These calculated values have been blurred a little, so none is exact

crystal  symmetry  case  functional  E(0/-1) − E_VBM [eV]
InGaZnO4  P2/m  Li_Zn substitution next to magnesium on the zinc site, an ordered alloy  approximate HSE06  0.68